Approximate values: calculated results with some random noise added.

Note that the approximate r2SCAN (VASP, relaxed) electron barrier height shift for P for Ge in the film (site 3, with 4 Ti, 2 Ge and 1 Si as neighbours) at a contact of amorphous Ti0.50(Si,Ge)0.50 on Si0.5Ge0.5, sample 4 is -0.01 eV.
For the electron barrier height shift for Ga in place of Ge in the film of an a-Ti0.50(Si,Ge)0.50-on-Si0.5Ge0.5 contact (site 15 of wide sample 4, coordination 5 Ti + 2 Ge + 2 Si), the approximate r2SCAN (VASP, relaxed) value is -0.13 eV.
In the approximate r2SCAN (VASP, relaxed) description of Ge-site S at the junction of amorphous Ti0.50Ge0.50 with Ge (sample no. 3, layer 1, site no. 4, local environment: 2 Ti, 3 Ge), the electron barrier height shift is about -0.29 eV.
Based on approximate r2SCAN (Ansatz, on VASP's structure, k points: 4), the electron barrier height shift for As_Si at the a-Ti0.50Si0.50/Si contact (plane 3, site 4, 4 Si neighbours, sample 14) is estimated at -0.33 eV.
In the case of substitutional B on Ge site 3 (4 Ti and 3 Si neighbors) in the amorphous Ti0.50(Si,Ge)0.50 contact film on Si0.5Ge0.5 (wide sample 3), the electron barrier height shift from approximate r2SCAN (Ansatz, unrelaxed, k points: 3) is 0.13 eV.
Method: approximate HSE06+SOC; property: electron barrier height shift; structure: Si-site P at the junction of amorphous Ti0.33Si0.67 with Si (sample no. 2, layer 2, site no. 4, local environment: 1 Ti, 4 Si); value: -0.2 eV.
For B_Si at the a-Ti0.50Si0.50/Si contact (plane 3, site 2, 4 Si neighbours, sample 1), the approximate HSE06+SOC electron barrier height shift is 0.44 eV.
In the case of As for Si in plane 2 (site 2, with 1 Co and 4 Si as neighbours) at a contact of amorphous Co0.50Si0.50 on Si, sample 1, the electron barrier height shift from approximate r2SCAN (Ansatz, on VASP's structure) is about -0.29 eV.
The approximate r2SCAN (VASP, relaxed, spin orbit: False) result for the electron barrier height shift of Sn for Si in plane 2 (site 1, with 1 Hf and 4 Si as neighbours) at a contact of amorphous Hf0.50Si0.50 on Si, sample 3 is about 0.10 eV.
We report the approximate HSE06 (Ansatz, unrelaxed, k points: 2) electron barrier height shift for As_Si at the a-Ti0.50Si0.50/Si contact (plane 4, site 1, 4 Si neighbours, sample 3) as -0.41 eV.
For Ga_Si at the a-Ti0.33Si0.67/Si contact (plane 4, site 1, 4 Si neighbours, sample 1), the approximate HSE06+SOC electron barrier height shift is 0.64 eV.
The short answer is that the approximate HSE06+SOC electron barrier height shift for wide sample 10 of the Si0.5Ge0.5/amorphous Ti0.50(Si,Ge)0.50 interface with As in place of Si at site 2 of layer 3 (surrounded by 2 Ge and 2 Si) is about -0.25 eV.
